Output of a DFT surrogate for possibly hypothetical materials (not calculations).

Q: What does ML-r²SCAN+rVV10 give for amorphous Si$_{0.62}$B$_{0.38}$O$_x$N$_y$ (N/(N+O) = 0.45) (remark: a learned potential made the glass)?
A: The Young's modulus (Y) is 111 GPa.

Task: estimate the ML-r²SCAN+rVV10 result for amorphous Ta$_{0.97}$Ti$_{0.03}$O$_{2.485}$ (remark: a learned potential made the glass).
Answer: Young's modulus (Y) 93 GPa

Q: What does ML-DFT (r2SCAN) give for Ca$_{35}$Mg$_{44}$Zr$_{21}$ glass (remark: a learned potential made the glass; the modulus is about 15% above a fully relaxed glass's)?
A: The Young's modulus (Y) is 30.4 GPa.

Q: What does ML-r²SCAN+rVV10 give for amorphous H$_{53}$Hf$_{47}$ (density 2.062 g/cm³) (remark: a learned potential made the glass)?
A: The Young's modulus (Y) is 130 GPa.

Task: estimate the ML-r²SCAN+rVV10 result for amorphous Si72Ca19Mn9 oxide (remark: a learned potential made the glass).
Answer: Young's modulus (Y) 64 GPa

Q: What does ML-DFT (r2SCAN) give for Co$_{11}$Fe$_{75}$Si$_{14}$ glass (remark: a learned potential made the glass; the modulus is about 15% above a fully relaxed glass's)?
A: The Young's modulus (Y) is 156 GPa.

Q: What does ML-r²SCAN+rVV10 give for amorphous As$_{23}$Mg$_{39}$S$_{38}$ (remark: a learned potential made the glass)?
A: The Young's modulus (Y) is 49.8 GPa.

Task: estimate the ML-r²SCAN+rVV10 result for amorphous S$_{65}$Sb$_{11}$Se$_{24}$ (remark: a learned potential made the glass).
Answer: Young's modulus (Y) 12.0 GPa

Q: What does ML-r²SCAN+rVV10 give for amorphous Si$_{0.71}$Zr$_{0.2}$Al$_{0.09}$O$_{1.955}$ (remark: a learned potential made the glass)?
A: The Young's modulus (Y) is 71 GPa.

Task: estimate the ML-DFT (r2SCAN) result for amorphous B54Ir13P16W17 (remark: a learned potential made the glass; the modulus is about 15% above a fully relaxed glass's).
Answer: Young's modulus (Y) 201 GPa

Q: What does ML-r²SCAN+rVV10 give for amorphous Sb14P6Se45Te35 (remark: a learned potential made the glass)?
A: The Young's modulus (Y) is 17.9 GPa.

Q: What does ML-r²SCAN+rVV10 give for amorphous Al$_{0.69}$Si$_{0.31}$O$_x$N$_y$ (N/(N+O) = 0.43) (remark: a learned potential made the glass)?
A: The Young's modulus (Y) is 184 GPa.

Task: estimate the ML-r²SCAN+rVV10 result for amorphous In69Co20B11 oxynitride with 10% N (remark: a learned potential made the glass).
Answer: Young's modulus (Y) 101 GPa

Q: What does ML-DFT (r2SCAN) give for Fe$_{52}$La$_{18}$P$_{18}$Zr$_{12}$ glass (remark: a learned potential made the glass; the modulus is about 15% above a fully relaxed glass's)?
A: The Young's modulus (Y) is 80 GPa.

Task: estimate the ML-r²SCAN+rVV10 result for amorphous Si$_{0.59}$B$_{0.21}$Ti$_{0.13}$Na$_{0.07}$O$_{1.79}$ (remark: a learned potential made the glass).
Answer: Young's modulus (Y) 51.5 GPa

Task: estimate the ML-DFT (r2SCAN) result for amorphous Co74Fe14B12 (remark: a learned potential made the glass; the modulus is about 15% above a fully relaxed glass's).
Answer: Young's modulus (Y) 163 GPa

Q: What does ML-r²SCAN+rVV10 give for amorphous Li64Zn36 oxynitride with 26% N (remark: a learned potential made the glass)?
A: The Young's modulus (Y) is 80 GPa.

Task: estimate the ML-DFT (r2SCAN) result for Co$_{42}$Ge$_{20}$W$_{38}$ glass (remark: a learned potential made the glass; the modulus is about 15% above a fully relaxed glass's).
Answer: Young's modulus (Y) 172 GPa

Q: What does ML-r²SCAN+rVV10 give for amorphous Zr$_{0.38}$Hf$_{0.33}$P$_{0.15}$Mg$_{0.14}$O$_{1.935}$ (remark: a learned potential made the glass)?
A: The Young's modulus (Y) is 120 GPa.

Q: What does ML-r²SCAN+rVV10 give for amorphous Te$_{0.39}$W$_{0.37}$Pb$_{0.24}$O$_{2.13}$ (remark: a learned potential made the glass)?
A: The Young's modulus (Y) is 37.8 GPa.

Task: estimate the ML-r²SCAN+rVV10 result for amorphous Al$_{0.37}$Zr$_{0.34}$Hf$_{0.29}$O$_x$N$_y$ (N/(N+O) = 0.05) (remark: a learned potential made the glass).
Answer: Young's modulus (Y) 148 GPa

Q: What does ML-r²SCAN+rVV10 give for amorphous Ta50Zr25Hf25 oxide (remark: a learned potential made the glass)?
A: The Young's modulus (Y) is 115 GPa.

Task: estimate the ML-r²SCAN+rVV10 result for amorphous Si$_{0.93}$Ti$_{0.07}$O$_x$N$_y$ (N/(N+O) = 0.8) (remark: a learned potential made the glass).
Answer: Young's modulus (Y) 215 GPa

Task: estimate the ML-r²SCAN+rVV10 result for C$_{27}$Mg$_{73}$ glass (density 2.301 g/cm³) (remark: a learned potential made the glass).
Answer: Young's modulus (Y) 67 GPa